Surrogate-model predictions

surrogate r2SCAN+rVV10 gives Au(100) deposited on LaZn(100) an ideal work of separation of 3.22 J m⁻².

surrogate r2SCAN+rVV10 gives ZnRh2O4(110) deposited on CuAlTe2(110) an ideal work of separation of 2.11 J m⁻².

surrogate r2SCAN+rVV10 predicts that Mo3Si(100) deposited on Ta5Si3(211) has an ideal work of separation of 4.56 J m⁻².

surrogate r2SCAN+rVV10 predicts that Cu6Sn5(001) deposited on CoPt(100) has an ideal work of separation of 3.47 J m⁻².

surrogate r2SCAN+rVV10 gives Mo(110) deposited on MgAu(110) an ideal work of separation of 3.34 J m⁻².

surrogate r2SCAN+rVV10 predicts that Ag(110) deposited on RuO2(100) has an ideal work of separation of 1.26 J m⁻².

surrogate r2SCAN+rVV10 predicts that BaPbO3(100) deposited on ScBO3(10-11) has an ideal work of separation of 1.15 J m⁻².

surrogate r2SCAN+rVV10 gives FeRh(110) deposited on ThSe2(001) (remark: this method failed a lab check: work of separation) an ideal work of separation of 1.72 J m⁻².